cubic YMg (111)/rhombohedral B<sub>13</sub>C<sub>2</sub> (0001) | ML-r2SCAN+rVV10 | interfacial contact potential: -2.4 eV
tetragonal Sn (101)/CsCl-type NdCd (110) | ML-r2SCAN+rVV10 | interfacial contact potential: 0.8 eV
trigonal Ni<sub>2</sub>In<sub>3</sub> (01-11)/trigonal ZrTe<sub>2</sub> (0001) | ML-r2SCAN+rVV10 | interfacial contact potential: -0.7 eV
R-3m Sb(01-15) on Pnma Ru2Ge(001), fit 3 | ML-r2SCAN+rVV10 | interfacial contact potential: -0.5 eV
cubic Co<sub>2</sub>MnSi (110)/cubic TiC (100) | ML-r2SCAN+rVV10 | interfacial contact potential: 0.2 eV
cubic ScPd<sub>3</sub> (111)/cubic TaC (100) | ML-r2SCAN+rVV10 | interfacial contact potential: 1.0 eV
P4/nmm CuMnAs(110) on P63/mmc Ta4AlC3(0001) | ML-r2SCAN+rVV10 | interfacial contact potential: -0.7 eV
WC-type MoP (10-11)/rock-salt NdS (100) | ML-r2SCAN+rVV10 | interfacial contact potential: 2.1 eV